Calculated results with some random noise added

approximate HSE06 predicts that the Al_Hf-Y_Hf complex in o-HfO2 (Pca21) (remark: the host may rearrange around Al_Hf–Y_Hf(+2); the host may rearrange around Al_Hf–Y_Hf(+1)) has a transition level for +2/+1 relative to the VBM of 0.61 eV.